Estimated by a model fitted to DFT

ML-predicted HSE06 predicts that interstitial C as a nearest neighbour of a single Fe interstitial in β-Ga2O3 has an energy released by the reaction C_i(0) + Fe_i(+1) → C_i–Fe_i(+1) of 0.55 eV.

ML-estimated HSE06 gives P on In's site next to interstitial C in bixbyite In2O3 (Ia-3) a binding energy (positive if they attract) (P_In(+2) + C_i(+2) → P_In–C_i(+4)) of 0.89 eV.

ML-predicted HSE06 gives Nb on Hf's site next to interstitial Cu in monoclinic HfO2 a binding energy associated with Nb_Hf(0) + Cu_i(+1) → Nb_Hf–Cu_i(+1) of 0.32 eV.

ML-HSE06 predicts that a single Cu interstitial as a nearest neighbour of the Mn_Al substitutional defect in θ-Al2O3 (C2/m) has a binding energy (positive if they attract) (between neutral defects) of 4.09 eV.

ML-estimated HSE06 gives an Al atom occupying a Si site next to a Te_C substitution in 4H-SiC a neutral complex dissociation energy of 3.1 eV.

ML-predicted HSE06 predicts that a complex of P substituting for Si and an extra Fe atom between lattice sites at nearest-neighbour separation in silicon has a binding energy of the neutral pair of 0.01 eV.